ML estimates (not simulated directly):

With ML-hybrid DFT (HSE06), we obtain for arsenic dioxide [P1̄] an optical dielectric constant of 3.50.
Calculations on Eu₃Si₆O₉N₄ [P3] with ML-DFT (r2SCAN) yield an optical dielectric constant of 3.66.
Calculations on AlCdZnLiS₄ [Pc] with ML-DFT (r2SCAN) yield an optical dielectric constant calculated with r2SCAN of 4.65.
Calculations on NaTaN2 [Pmmn] with ML-hybrid DFT (HSE06) yield an optical dielectric constant of 6.65.
With ML-hybrid DFT (HSE06), we obtain for NbY₂Ba₄SbS₆O₆ [C2/m] an optical dielectric constant of 5.01.
Calculations on MoNaS₂ [R3̄m] with ML-r2SCAN+U and HSE06 yield an optical dielectric constant of 7.84.
With ML-hybrid DFT (HSE06), we obtain for NbBaF₇ [P2₁/m] an optical dielectric constant of 2.41.
With ML-r2SCAN and HSE06, we obtain for ScSr₂N₃ [P1̄] an optical dielectric constant of 5.36.
With ML-DFT (r2SCAN), we obtain for In₂CdAg₂S₅ [I4̄2d] an optical dielectric constant calculated with r2SCAN of 6.50.
Calculations on Mg3SnO2(PO4)2 [P1] with ML-hybrid DFT (HSE06) yield an optical dielectric constant of 2.67.
With ML-r2SCANh, we obtain for LiAgTiF6 [P321] an optical dielectric constant of 2.46.
With ML-hybrid DFT (HSE06), we obtain for GaBiCaB₂O₇ [Cmm2] an optical dielectric constant of 3.84.
Calculations on GaCaKClF₂ [I4/mmm] with ML-hybrid DFT (HSE06) yield an optical dielectric constant of 3.60.
Calculations on Ga₂RaSiS₆ [P1] with ML-DFT (r2SCAN) yield an optical dielectric constant of 5.06.
With ML-hybrid DFT (HSE06), we obtain for LaRa₂SbO₆ [P2₁/c] an optical dielectric constant of 3.90.
With ML-DFT (r2SCAN), we obtain for Ca₃SrSi₄Se₂S₁₀ [R3̄m] an optical dielectric constant calculated with r2SCAN of 4.36.
Calculations on Al₂Rh₄Ta₃Sb₃ [P4̄2m] with ML-DFT (r2SCAN) yield an optical dielectric constant calculated with r2SCAN of 18.5.
With ML-hybrid DFT (HSE06), we obtain for VCaF₄ [I4/mcm] an optical dielectric constant of 2.25.
With ML-DFT (r2SCAN), we obtain for Rb₆TeSe₆ [R3̄] an optical dielectric constant of 4.15.
With ML-DFT (r2SCAN), we obtain for BiSb3Te6 [Pmc21] an optical dielectric constant of 25.6.
Calculations on RhTb₃O₆ [Cmc2₁] with ML-DFT (r2SCAN) yield an optical dielectric constant of 4.99.
With ML-DFT (r2SCAN), we obtain for CdZn₆MgS₈ [C2/m] an optical dielectric constant of 5.40.
With ML-DFT (r2SCAN), we obtain for LaCdAsTe [P-3m1] an optical dielectric constant calculated with r2SCAN of 9.7.
Calculations on Sr₂Se₃O₈ [P1̄] with ML-hybrid DFT (HSE06) yield an optical dielectric constant of 2.86.
With ML-DFT (r2SCAN), we obtain for Cd₂Zn₃B₁₀S₂₀ [P1̄] an optical dielectric constant calculated with r2SCAN of 5.36.
With ML-DFT (r2SCAN), we obtain for W3MoSe8 [P-6m2] an optical dielectric constant calculated with r2SCAN of 12.1.
With ML-hybrid DFT (HSE06), we obtain for P₄SN₆ [C2] an optical dielectric constant of 4.06.
With ML-HSE06+D3, we obtain for CuAlSc₂Te₃O₂ [I4̄] an optical dielectric constant of 8.2.
With ML-hybrid DFT (HSE06), we obtain for InAl2BS6 [P31] an optical dielectric constant of 5.15.
With ML-DFT (r2SCAN), we obtain for GaCsP [P3̄c1] an optical dielectric constant calculated with r2SCAN of 7.91.
Calculations on Na3Nb4O12 [P1] with ML-r2SCAN and HSE06 yield an optical dielectric constant of 4.64.
Calculations on MnTi₂Hf₂La₂₄O₄₆ [P2₁/m] with ML-r2SCANh yield an optical dielectric constant of 4.19.